These calculated values have been blurred a little, so none is exact

compound & space group & system & theory & remark & result \\
\hline
wurtzite AlN & - & nearest-neighbour pair of the Zr_Al substitutional defect and substitutional Mg on the Al site & approximate HSE06 & - & pair binding energy at total charge -1 0.26 eV \\
rhombohedral LaAlO3 & - & nearest-neighbour configuration of one H atom in an interstitial position and N at a site normally held by O & approximate HSE06 & - & pair binding energy (N_O(-1) + H_i(-1) → N_O–H_i(-2)) -0.2 eV \\
beta-Si3N4 & - & C_N-C_Si pair & approximate HSE06 & - & binding energy (attraction positive) for C_N(-1) + C_Si(-2) → C_N–C_Si(-3) 0.13 eV \\
β-Ga2O3 & - & Cl on O's site next to Ge on Ga's site & approximate HSE06 & - & binding energy of the complex formed via Cl_O(+1) + Ge_Ga(+1) → Cl_O–Ge_Ga(+2) -0.84 eV \\
alpha-Al2O3 & - & Mg at an Al site beside C at an O site & approximate HSE06 & the host may rearrange around C_O–Mg_Al(+3); C_O(+4) may not be converged & binding energy (positive if they attract) (C_O(+4) + Mg_Al(-1) → C_O–Mg_Al(+3)) 2.25 eV \\
ZrSiO4 & I41/amd & Al substituting for Si and a single N atom replacing O side by side & approximate HSE06 & the host may rearrange around Al_Si–N_O(+2) & binding energy associated with Al_Si(-1) + N_O(+3) → Al_Si–N_O(+2) 3.32 eV \\
wurtzite ZnO & P63mc & Sn_Zn substitutional defect adjacent to In at a site normally held by Zn & approximate HSE06 & - & binding energy (positive if they attract) (Fermi level at mid-gap) -0.78 eV \\
bixbyite Sc2O3 & - & F_O-V_O pair & approximate HSE06 & - & neutral-state association energy -0.09 eV \\
anatase (TiO2) & - & nearest-neighbor pair of a Mg_Ti substitution and F at an O site & approximate HSE06 & - & binding energy (positive if they attract) (between neutral defects) 3.36 eV \\
MgO & Fm-3m & Ga_Mg substitutional defect paired with Al at a site normally held by Mg at nearest-neighbour distance & approximate HSE06 & - & energy released by the reaction Al_Mg(+1) + Ga_Mg(+1) → Al_Mg–Ga_Mg(+2) -0.23 eV \\
monoclinic HfO2 & - & C_O-Sr_Hf complex & approximate HSE06 & C_O–Sr_Hf(+4) may not be converged; the host may rearrange around C_O(+6); C_O(+6) may not be converged & fixed-charge binding energy (q = +4) 3.26 eV \\
wurtzite GaN & - & complex of indium at a gallium site and a beryllium atom at an interstitial site & approximate HSE06 & - & reaction energy gain for In_Ga(0) + Be_i(+2) → In_Ga–Be_i(+2) 0.26 eV \\
silicon & - & Ge on Si's site next to Sb on Si's site & approximate HSE06 & - & binding energy for Ge_Si(0) + Sb_Si(+1) → Ge_Si–Sb_Si(+1) -0.31 eV \\
hexagonal GeO2 & - & N substituting for O and the N_O substitutional defect on neighbouring sites & approximate HSE06 & - & complex binding energy, N_O(0) + N_O(+1) → N_O–N_O(+1) 3.53 eV \\
cubic InP & F-43m & Be_In substitutional defect and the Si_In substitutional defect side by side & approximate HSE06 & - & binding energy, neutral complex from neutral partners 1.91 eV \\
zinc-blende AlAs & - & C on the As sublattice and O on the As sublattice on neighbouring sites & approximate HSE06 & - & energy gain upon C_As(-1) + O_As(-1) → C_As–O_As(-2) -0.48 eV \\
α-quartz SiO2 & - & carbon on the silicon site paired with an extra, interstitial copper atom & approximate HSE06 & C_Si–Cu_i(-2) can rearrange into a lower defect; the host may rearrange around C_Si–Cu_i(-2); some electrons of C_Si–Cu_i(-2) may be the host's own; C_Si–Cu_i can rearrange into a lower defect; the host may rearrange around Cu_i(-1) & fixed-charge binding energy (q = -2) 1.91 eV \\
4H-SiC & - & Si_C substitution beside a C atom occupying a Si site & approximate HSE06 & - & binding energy (positive if they attract) (Fermi level at the conduction band's bottom) 2.25 eV \\
bixbyite In2O3 & Ia-3 & 1NN complex of interstitial F with one Mg atom in place of a host In atom & approximate HSE06 & Mg_In–F_i can rearrange into a lower defect; F_i can rearrange into a lower defect & binding energy at E_F = mid-gap -0.07 eV \\
2H-WS2 & - & nearest-neighbour configuration of one N atom in place of a host S atom and the Mo-on-W substitution & approximate HSE06 & - & binding energy (positive if they attract) (Fermi level at the valence band's top) -0.18 eV \\
monoclinic ZrO2 & - & Cl substituting for O as a nearest neighbour of Sc at a site normally held by Zr & approximate HSE06 & the host may rearrange around Cl_O(+3) & association energy for Cl_O(+3) + Sc_Zr(-1) → Cl_O–Sc_Zr(+2) 1.69 eV \\
germanium & - & Ge vacancy paired with a F_i interstitial & approximate HSE06 & - & binding energy (positive if they attract) (v_Ge(0) + F_i(-1) → v_Ge–F_i(-1)) 1.46 eV \\
2H-WSe2 & P63/mmc & Nb_W substitutional defect as a nearest neighbour of the V_Se defect & approximate HSE06 & - & binding energy associated with Nb_W(-1) + v_Se(0) → Nb_W–v_Se(-1) -0.01 eV \\
zinc-blende GaAs & - & O on As's site next to Si on Ga's site & approximate HSE06 & the host may rearrange around O_As(-1) & energy lowering upon pairing, O_As(-1) + Si_Ga(+1) → O_As–Si_Ga(0) 1.01 eV \\